Estimates from a network trained on simulations for possibly hypothetical materials (not first-principles results):

## In<sub>0.5</sub>Al<sub>0.5</sub>As<sub>0.3125</sub>P<sub>0.6875</sub>/Ge<sub>0.78125</sub>Si<sub>0.21875</sub> heterojunction (substrate: Si<sub>0.5</sub>Ge<sub>0.5</sub>(001))
ML-HSE06+SOC results
remark: this method failed a lab check
valence-band offset (In<sub>0.5</sub>Al<sub>0.5</sub>As<sub>0.3125</sub>P<sub>0.6875</sub> minus Si<sub>0.21875</sub>Ge<sub>0.78125</sub>): -0.8 eV

## In0.0625Al0.9375Sb/AlAs0.0625Sb0.9375 on InSb(110)
ML-HSE06+SOC results
remark: this method failed a lab check
valence-band offset (In<sub>0.0625</sub>Al<sub>0.9375</sub>Sb minus AlAs<sub>0.0625</sub>Sb<sub>0.9375</sub>): 0.0 eV

## Ga<sub>0.0625</sub>Al<sub>0.9375</sub>Sb/AlSb<sub>0.875</sub>As<sub>0.125</sub> heterojunction (substrate: In<sub>0.75</sub>Al<sub>0.25</sub>As(001))
ML-HSE06+SOC results
remark: this method failed a lab check
valence-band offset (Al<sub>0.9375</sub>Ga<sub>0.0625</sub>Sb minus AlAs<sub>0.125</sub>Sb<sub>0.875</sub>): 0.1 eV

## In<sub>0.4375</sub>Al<sub>0.0625</sub>Ga<sub>0.5</sub>P/In<sub>0.5</sub>Ga<sub>0.5</sub>As<sub>0.0625</sub>P<sub>0.9375</sub> heterojunction (substrate: AlAs<sub>0.125</sub>P<sub>0.875</sub>(001))
ML-HSE06+SOC results
remark: this method failed a lab check
valence-band offset (In<sub>0.4375</sub>Al<sub>0.0625</sub>Ga<sub>0.5</sub>P minus In<sub>0.5</sub>Ga<sub>0.5</sub>As<sub>0.0625</sub>P<sub>0.9375</sub>): -0.1 eV